Within ML-r²SCAN+rVV10, Ag₃NbTe₂S₂ (P-4, no. 81) (remark: without LO-TO splitting) is found to have a highest phonon wavenumber at q = 0 (without LO–TO splitting) of 386 cm^-1.
nickel rhodite (I4₁/amd, no. 141) was studied in ML-r²SCAN+U (remark: without LO-TO splitting), where its highest phonon wavenumber at q = 0 (without LO–TO splitting) equals 624 cm^-1.
Sr₂CoTcO₆ (C2/m, no. 12) was studied in ML-r²SCAN+U (remark: without LO-TO splitting), where its highest phonon wavenumber at q = 0 (without LO–TO splitting) equals 772 cm^-1.
potassium tetratungstate (P-3, no. 147) was studied in ML-r2SCAN meta-GGA (remark: without LO-TO splitting), where its highest phonon wavenumber at q = 0 (without LO–TO splitting) equals 1008 cm^-1.
Within ML-r2SCAN meta-GGA, MnAl₃SbAs₃Se₁₀ (P-1, no. 2) (remark: without LO-TO splitting) is found to have a highest phonon wavenumber at q = 0 (without LO–TO splitting) of 387 cm^-1.
Within ML-r2SCAN meta-GGA, Li4Zn6As5P5 (P2/c) (remark: without LO-TO splitting) is found to have a highest phonon wavenumber at q = 0 (without LO–TO splitting) of 425 cm^-1.
Cs₂O₃ (Cmc2₁, no. 36) was studied in ML-r²SCAN+rVV10 (remark: without LO-TO splitting), where its highest phonon wavenumber at q = 0 (without LO–TO splitting) equals 980 cm^-1.
Within ML-r2SCAN meta-GGA, TiMn2ZnPb2W2O13 (P21) (remark: without LO-TO splitting) is found to have a highest phonon wavenumber at q = 0 (without LO–TO splitting) of 870 cm^-1.
Within ML-r2SCAN meta-GGA, MgAl16In3Ir4 (P-1) (remark: without LO-TO splitting) is found to have a highest phonon wavenumber at q = 0 (without LO–TO splitting) of 414 cm^-1.
Within ML-r2SCAN meta-GGA, In5As3S3 (Pmm2) (remark: without LO-TO splitting) is found to have a highest phonon wavenumber at q = 0 (without LO–TO splitting) of 323 cm^-1.
NaNdHgS₃ (Cmcm, no. 63) was studied in ML-r²SCAN+rVV10 (remark: without LO-TO splitting), where its highest phonon wavenumber at q = 0 (without LO–TO splitting) equals 307 cm^-1.
Within ML-r²SCAN+rVV10, C₅H₁₂CuIN₂Al (P-1, no. 2) (remark: without LO-TO splitting) is found to have a highest phonon wavenumber at q = 0 (without LO–TO splitting) of 3233 cm^-1.
RbMgBr₃ (Pna2₁, no. 33) was studied in ML-r²SCAN+rVV10 (remark: without LO-TO splitting), where its highest phonon wavenumber at q = 0 (without LO–TO splitting) equals 288 cm^-1.
KNa₂Ag₄Sn₄Cl₁₅ (R3, no. 146) was studied in ML-r²SCAN+rVV10 (remark: without LO-TO splitting), where its highest phonon wavenumber at q = 0 (without LO–TO splitting) equals 267 cm^-1.
Bi₂TiO₅ (Cmc2₁, no. 36) was studied in ML-HSE06 hybrid DFT (remark: without LO-TO splitting), where its highest phonon wavenumber at q = 0 (without LO–TO splitting) equals 900 cm^-1.
Within ML-r²SCAN+U+rVV10, HfCu₃As₃O₁₁ (Cmm2, no. 35) (remark: without LO-TO splitting) is found to have a highest phonon wavenumber at q = 0 (without LO–TO splitting) of 911 cm^-1.